Machine-learning estimates, not calculations

Crystal	Theory	Work of separation (WoS) [J/m^2]
CaTiO3(010)/BaI2(100) interface	estimated r2SCAN+rVV10	0.35
AgBr(100)/BaB2Se6(001) interface	estimated r2SCAN+rVV10	0.34